Hf$_{6}$Mn$_{16}$Al$_{3}$Sb$_{8}$N$_{3}$ (space group I4mm)
functional: ML-r²SCAN
plasma frequency: 1.73 eV